Estimates for ideal, clean interfaces

Pm-3m ThRh3(100) on P6/mmm SrAg5(0001) by estimated r2SCAN+rVV10 → work per unit area to separate the interface into two free surfaces 3.1 J m-2
orthorhombic V6Si5(010)/rhombohedral KPrO2(10-14) interface by estimated r2SCAN+rVV10 (remark: this method failed a lab check: work of separation) → work per unit area to separate the interface into two free surfaces 1.05 J m-2
orthorhombic AuSn4(010)/rhombohedral TlErS2(0001) interface by estimated r2SCAN+rVV10 (remark: this method failed a lab check: work of separation) → work per unit area to separate the interface into two free surfaces 0.28 J m-2
C11b TaNi2(001)/hexagonal Pt2Ge(10-11) interface by estimated r2SCAN+rVV10 → work per unit area to separate the interface into two free surfaces 4.06 J m-2